Machine-learning estimates, not calculations

Task: estimate the ML-predicted HSE06 result for the La_Hf-N_i pair in monoclinic HfO2 (remark: shallow levels aren't counted).
Answer: transition level above valence band (+3/+2) 0.31 eV

Q: What does ML-predicted HSE06 give for the In_Zr-Be_i complex in monoclinic ZrO2 (remark: shallow levels aren't counted)?
A: The location of ε(+1/-1) above the valence band edge is 4.52 eV.

Q: What does ML-predicted HSE06 give for the Ba-on-Zr substitution in the first coordination shell of Ba occupying one Zr site in HfZrO4 (space group Pc) (an ordered alloy) (remark: shallow levels aren't counted)?
A: The thermodynamic +1/0 level above the valence band is 0.72 eV.

Q: What does ML-HSE06 give for one Si atom in place of a host Al atom as a nearest neighbour of one W atom in place of a host Al atom in sapphire (Al2O3) (remark: shallow levels aren't counted)?
A: The transition level for +3/+2 relative to the VBM is 3.02 eV.